Machine-learning estimates, not calculations

The Al_Cd–As_Te pair in sphalerite-type CdTe was studied in ML-HSE, where its complex binding energy ((Al_Cd-As_Te)× formed from Al_Cd• + As_Te′, positive means attraction) equals 0.59 eV.

Within ML-predicted HSE, the Mg_Si–Ni_Si pair in Si2N2O [Cmc2_1] is found to have a complex binding energy (EF = Ev + Eg/2, positive means attraction) of -1.19 eV.